## monoclinic Cu2KMg2O12V3 in C2/c
ML-r2SCAN meta-GGA results
energy separation to the next valence band of the same spin: 0.003 eV

## monoclinic NiO4V2 in P2_1/c
ML-r²SCAN+U results
energy separation to the next valence band of the same spin: 0.002 eV

## Li2NpScS4 in P2/m
ML-r2SCAN meta-GGA results
energy separation to the next valence band of the same spin: 0.123 eV

## tetragonal NiO4Sm2 in I4/mmm
ML-r2SCAN meta-GGA results
energy separation to the next valence band of the same spin: 0.640 eV

## monoclinic IrLi4O24V6Zn2Zr3 in P2_1/c
ML-r2SCAN meta-GGA results
energy separation to the next valence band of the same spin: 0.002 eV

## rhombohedral Fe4Li12O12Sr in R-3c
ML-r²SCAN+U results
energy separation to the next valence band of the same spin: 0.004 eV

## In2AgFeS4 in C2/c
ML-r²SCAN+rVV10 results
energy separation to the next valence band of the same spin: 0.060 eV

## tetragonal CrFe3Mo2O14RbY in I-4
ML-r²SCAN+U results
energy separation to the next valence band of the same spin: 0.076 eV